# Learned estimates of DFT results for known or invented materials (not first-principles results)

Calculations on I-43d Bi4Si3O12(100) on P42/mnm Bi2MgO6(100) with ML-r²SCAN+rVV10 (remark: this method failed a lab check) yield an ideal work of separation (W_sep) of 1.17 J/m².